W18H36N8F8S2 [P-1] / ML-r²SCAN + spin-orbit coupling / r2SCAN gap with the coupling: 1.4 eV
NbLaO4 [P2/c] / ML-r²SCAN + spin-orbit coupling / r2SCAN gap with the coupling: 4.0 eV
Zn3TiO2(BO3)2 [P2] / ML-r²SCAN + spin-orbit coupling / r2SCAN gap with the coupling: 3.0 eV
(P6H8O4)I2 [C2/m] / ML-r²SCAN + spin-orbit coupling / r2SCAN gap with the coupling: 2.9 eV
PtSi3P2 [P1] / ML-r²SCAN + spin-orbit coupling / r2SCAN gap with the coupling: 0.6 eV
Hf2PbO5 [Cmmm] / ML-r²SCAN + spin-orbit coupling / r2SCAN gap with the coupling: 2.5 eV
Sr3Y4O9 [P-1] / ML-r²SCAN + spin-orbit coupling / r2SCAN gap with the coupling: 4.1 eV
TiNa2SrF8 [P2/m] / ML-r²SCAN + spin-orbit coupling / r2SCAN gap with the coupling: 4.6 eV
RbKAgCl3 [P21/m] / ML-r²SCAN + spin-orbit coupling / r2SCAN gap with the coupling: 3.1 eV
Cs2LiIrCl6 [P-3m1] / ML-r²SCAN + spin-orbit coupling / r2SCAN gap with the coupling: 2.2 eV
Zn2NaRbSb2 [P21] / ML-r²SCAN + spin-orbit coupling / r2SCAN gap with the coupling: 0.6 eV
BaSr2AlO4F [I4/mcm] / ML-r²SCAN + spin-orbit coupling / r2SCAN gap with the coupling: 5.3 eV